Properties predicted by machine learning for real and hypothetical materials (not first-principles results).

Calculations on monoclinic Sr2ZnAsN in P2_1/m with ML-r2SCAN (remark: without LO-TO splitting) yield a highest zone-center phonon of 602 cm⁻¹. With ML-r2SCAN+U, we obtain for BaCu2TeO6 in R3 (remark: without LO-TO splitting) a highest zone-center phonon of 682 cm⁻¹.